Neither calculated nor measured, every value below is a machine-learned model's estimate of what the named method would find. Some random noise has been added.

Entry for an interface between PtGe₂ and Si(110) containing one Ru atom in an interstitial position (remark: an idealized interface): ML-r2SCAN meta-GGA dopant segregation energy (best interface site relative to the semiconductor interior, negative if the interface is preferred) = -1.9 eV.
Turning to a layer of Ga(010) on a substrate of rock salt-type VN(110) with P at 13.5 atoms per nm² sandwiched between them (remark: this method has passed no lab check, and failed one on pairs that react), the ML-r2SCAN+rVV10 relaxed interfacial work of separation amounts to about 1.2 J/m^2.
Density functional theory with ML-r2SCAN+rVV10 puts the relaxed separation energy per unit area for Sc(0001) on TaN-terminated ε-Fe2N-type Ta₂N(11-21) with P at 2.9 atoms per nm² trapped beneath the film (remark: this method has passed no lab check, and failed one on pairs that react) at 3.46 J/m^2.
We consider Ba(110) on CuAl2-type Ta₂Si(112) with 5.0 atoms of Ti per square nanometre between them (remark: not checked against measurements), for which the ML-r2SCAN meta-GGA interfacial work of separation is 1.3 J/m^2.
In this work, the relaxed film-substrate work of separation for Mo(110) deposited over F at a dose of 3.5e14 cm^-2 on X1 oxyorthosilicate-type La₂SiO₅(-101) (remark: this method failed a lab check: a work of adhesion's change between two substrates) at the ML-r2SCAN+rVV10 level is 1.5 J/m^2.
Estimated interface segregation energy (referenced to the dopant inside the semiconductor, negative if the best interface site attracts it) for a-In₀.₉P₀.₁O₁.₆ on Si(001) with one Cr atom in an interstitial position at the interface (remark: an idealized interface; a learned potential made the glass) (ML-r2SCAN meta-GGA): -0.02 eV.
In ML-r2SCAN meta-GGA, the best-site segregation energy associated with the Mg_Ge substitutional defect at the plane of contact between La₃Se₄ and Ge(001) (remark: an idealized interface) is about -2.14 eV.
The ML-r2SCAN meta-GGA dopant segregation energy (best interface site relative to the semiconductor interior, negative if the interface is preferred) for the Sc_i defect sitting between the a-Al₂Hf₂O₇ film and the Si(001) surface (remark: an idealized interface; a learned potential made the glass) is about -3.40 eV.
[ML-r2SCAN meta-GGA] The relaxed work of separation for TaN-terminated ε-Fe2N-type Ta₂N(11-21) covered first with Cl at a dose of 1.3e15 cm^-2 and then with TiAl(101) (remark: not checked against measurements) is about 1.0 J/m^2.
For a system consisting of an interstitial H atom at the interface of Er₅Si₃ (Mn5Si3 type) on Ge(111) (remark: an idealized interface), the ML-r2SCAN meta-GGA interface segregation energy is -1.84 eV.
According to ML-HSE06 hybrid DFT, the association energy for neutral defects (positive = bound) for a vacancy on the Te sublattice next to a substitutional Si impurity at the Te site (V_Te–Si_Te) in CdTe equals 1.6 eV.
Checked the ML-r2SCAN meta-GGA relaxed work of separation for a film of Pd(111) on delafossite-type PtCoO₂(01-12) with a sheet density of 8.7e14 C atoms per cm² at the interface (remark: not checked against measurements) and got about 1.57 J/m^2.
In the case of a Sb_{N}-Va_{B} pair in hexagonal BN, the binding energy (positive if they attract) (between neutral defects) from ML-HSE06 hybrid DFT is 7.16 eV.
Applied to TaNi₂Ga on Si(110) with one S atom in place of a host Si atom at the interface (remark: an idealized interface), ML-r2SCAN meta-GGA gives the energy of segregation (dopant at the optimal interface site minus dopant in the semiconductor) as -1.2 eV.
For an interface holding 3.0 N atoms per square nanometre between CuZn(110) and wurtzite-type GaN(10-10) (remark: this method failed its lab check), the film-substrate work of separation (including relaxation, with the impurity remaining on the surface where it is more stable) expected from ML-r2SCAN+rVV10 is 1.4 J/m^2.
